Approximate values from a learned model for real and hypothetical materials.

Formula	Symmetry	Functional	Excess of the least direct gap over the band gap by DD-r2SCANH [eV]
BaCo2GeO6	P21	ML-DD-r2SCANH with spin-orbit coupling	0.023
Mo2BiAgO8	#12	ML-DD-r2SCANH with spin-orbit coupling	0.075